- Ta₃VSeS₇ [R3m]: ML-r2SCAN+rVV10 product of resistivity and electron mean free path along the least favourable axis 330 ×10⁻¹⁶ Ω m²
- AlAgP [Pnma]: ML-r2SCAN product of resistivity and electron mean free path along the least favourable axis 51 ×10⁻¹⁶ Ω m²
- YbCuTl₂ [Cmcm]: ML-r2SCAN product of resistivity and electron mean free path along the least favourable axis 18.4 ×10⁻¹⁶ Ω m²
- Ti2GaFe2Ni [I4/mmm]: ML-r2SCAN product of resistivity and electron mean free path along the least favourable axis 21.2 ×10⁻¹⁶ Ω m²
- Ti₆Co₅Sn [Immm]: ML-r2SCAN product of resistivity and electron mean free path along the least favourable axis 24.9 ×10⁻¹⁶ Ω m²
- ScMnCoSi₂ [I-4m2]: ML-r2SCAN product of resistivity and electron mean free path along the least favourable axis 19.9 ×10⁻¹⁶ Ω m²
- CaRhIn [C2/m]: ML-r2SCAN product of resistivity and electron mean free path along the least favourable axis 29.3 ×10⁻¹⁶ Ω m²
- ScCr₂Fe₂WC₄ [I4₁/a]: ML-r2SCAN product of resistivity and electron mean free path along the least favourable axis 44.8 ×10⁻¹⁶ Ω m²
- MgRhCuIn [Pmmm]: ML-r2SCAN product of resistivity and electron mean free path along the least favourable axis 12.1 ×10⁻¹⁶ Ω m²
- Sc₄Y₂AlGe [R-3m]: ML-r2SCAN product of resistivity and electron mean free path along the least favourable axis 25.2 ×10⁻¹⁶ Ω m²
- Ni₅PtAl₂ [Cmmm]: ML-r2SCAN product of resistivity and electron mean free path along the least favourable axis 15.9 ×10⁻¹⁶ Ω m²
- Sr₂MgAu₄Si₃ [P-4m2]: ML-r2SCAN product of resistivity and electron mean free path along the least favourable axis 18.1 ×10⁻¹⁶ Ω m²
- Ba3Zn2Sn7 [Cmmm]: ML-r2SCAN product of resistivity and electron mean free path along the least favourable axis 62 ×10⁻¹⁶ Ω m²
- ZrMoAl [I4/mmm]: ML-r2SCAN product of resistivity and electron mean free path along the least favourable axis 17.3 ×10⁻¹⁶ Ω m²
- Ti5Zr [Cmmm]: ML-r2SCAN product of resistivity and electron mean free path along the least favourable axis 16.3 ×10⁻¹⁶ Ω m²
- LaY₆ThIn₃As₅ [Cmcm]: ML-r2SCAN+rVV10 product of resistivity and electron mean free path along the least favourable axis 91 ×10⁻¹⁶ Ω m²
- Ca3Au4Ga4 [Immm]: ML-r2SCAN product of resistivity and electron mean free path along the least favourable axis 20.1 ×10⁻¹⁶ Ω m²
- Zn₃Cu [Pmmn]: ML-r2SCAN product of resistivity and electron mean free path along the least favourable axis 9.7 ×10⁻¹⁶ Ω m²
- NiScCu₂ [P4/mmm]: ML-r2SCAN product of resistivity and electron mean free path along the least favourable axis 11.3 ×10⁻¹⁶ Ω m²
- Y₂Mg₇Zr₄Sc₇ [P-6m2]: ML-r2SCAN product of resistivity and electron mean free path along the least favourable axis 58 ×10⁻¹⁶ Ω m²
- Ga₂SnC₂ [P4/mbm]: ML-r2SCAN product of resistivity and electron mean free path along the least favourable axis 28.6 ×10⁻¹⁶ Ω m²
- SnIrP [P6₃/mmc]: ML-r2SCAN product of resistivity and electron mean free path along the least favourable axis 16.7 ×10⁻¹⁶ Ω m²
- Cr₃Te₂₂MoW₈ [C2/m]: ML-r2SCAN+rVV10 product of resistivity and electron mean free path along the least favourable axis 318 ×10⁻¹⁶ Ω m²
- Zr₈Ga₂N [C2/m]: ML-r2SCAN product of resistivity and electron mean free path along the least favourable axis 32.2 ×10⁻¹⁶ Ω m²
- V₄Si₂N [Pbam]: ML-r2SCAN product of resistivity and electron mean free path along the least favourable axis 25.0 ×10⁻¹⁶ Ω m²
- Ca₃Pt₂Zn₉ [Immm]: ML-r2SCAN product of resistivity and electron mean free path along the least favourable axis 21.9 ×10⁻¹⁶ Ω m²
- CaY₁₆Sn₃As₄Au₄ [P4/mmm]: ML-r2SCAN+rVV10 product of resistivity and electron mean free path along the least favourable axis 81 ×10⁻¹⁶ Ω m²
- LaGeZn [Cmcm]: ML-r2SCAN+rVV10 product of resistivity and electron mean free path along the least favourable axis 38.3 ×10⁻¹⁶ Ω m²
- Ba₂Ca₄Ir [I4/mmm]: ML-r2SCAN product of resistivity and electron mean free path along the least favourable axis 61 ×10⁻¹⁶ Ω m²
- Fe2Ni3Rh [Cmmm]: ML-r2SCAN product of resistivity and electron mean free path along the least favourable axis 12.9 ×10⁻¹⁶ Ω m²
- MoNi₂Au [I4/mcm]: ML-r2SCAN product of resistivity and electron mean free path along the least favourable axis 12.0 ×10⁻¹⁶ Ω m²
- Yb₃GaSn₆Te₃Se₈ [R-3]: ML-r2SCAN product of resistivity and electron mean free path along the least favourable axis 237 ×10⁻¹⁶ Ω m²